ML-DFT (r2SCAN) predicts that the (010) surface of LuTiO3 perovskite (from the bulk band edges) has a VBM depth below vacuum of 2.78 eV.
ML-DFT (r2SCAN) predicts that NbVO5 [P21/m] has a r2SCAN electronic dielectric constant of 5.07.